# Machine-learning estimates for real and hypothetical materials

When cubic InSb(110) deposited on cubic Y₂O₃(110) is calculated with ML-r²SCAN+rVV10 with HSE06 band edges, the valence band offset (film relative to the substrate) is 2.67 eV. We ran ML-r²SCAN and r²SCAN+rVV10 on MgGe2Se5 [I-42d] and found that its ε_s is 8.4. We ran ML-RPBE on the MgBe₂P₂ (101̄1) surface [P3̄m1] and found that its H adsorption energy (RPBE) is 1.16 eV. We ran ML-r²SCAN with HSE06 band edges on a barium-site vacancy in BaZnF₄ [P2₁/c] (remark: further charges may be stable) and found that its trap level E_t − E_v (1−/0) is 1.37 eV. We ran ML-r²SCAN+rVV10 on HfP2O6F2 [P-3m1] and found that its modulus of rigidity (G) is 31.3 GPa. We ran ML-r²SCAN with HSE06's shift on a-Ge-S-Se (35 at.% S and 28 at.% Se, balance Ge) (remark: a learned potential made the glass; this method failed a lab check) and found that its estimated Tauc optical gap is 1.70 eV. We ran ML-DFT-r2SCAN on Ba₂Co₈PdPt₃ [P1̄] and found that its intrinsic resistivity at 300 K is 29.6 μΩ cm. We ran ML-r²SCAN with HSE06 band edges on an interstitial carbon atom in MgS [Fm3̄m] (Δμ at the growth limit of lowest defect ΔH_f) (remark: further charges may be stable) and found that its ΔH_f (E_F = E_VBM + E_g/2) is 5.04 eV. We ran ML-r²SCAN with hybrid band edges on amorphous Sc0.8Ta0.2O1.7 on 4H-SiC (remark: a learned potential made the glass; this method failed a lab check) and found that its ΔE_c (insulator minus the semiconductor) is 0.50 eV. We ran ML-r²SCAN+rVV10 on Ta₂Te₅ [Pnma] and found that its estimated band gap E_g is 0.00 eV. We ran ML-r²SCAN with HSE06's shift on amorphous hafnium silicon lanthanum niobium oxide (Hf₀.₄₈Si₀.₂₆La₀.₁₆Nb₀.₁O₁.₉₇) (remark: a learned potential made the glass; this method failed a lab check) and found that its estimated Tauc optical gap is 4.73 eV. When bilayer TlC₂H₃O₃ is calculated with ML-r²SCAN+rVV10 (remark: this method failed a lab check), the work of separation is 0.301 J/m^2. When bcc Na(100) on a bcc K(110) substrate is calculated with ML-r²SCAN+rVV10 (remark: this method failed a lab check), the work of separation is 0.29 J/m^2. When a dilute Sn solute in fcc Co is calculated with ML-DFT-r2SCAN, the solution energy E_sol (elemental solute reference) is 0.65 eV. We ran ML-DFT-r2SCAN on a neutral ruthenium-site vacancy in NpRu₆Ga₅ [Cmmm] (Ru-rich limit) and found that its ΔE_f is 0.72 eV. We ran ML-r²SCAN+U+rVV10 on Cs₂PuTi₃I₁₂Cl₃ [R3̄m] and found that its modulus of rigidity (G) is 7.0 GPa.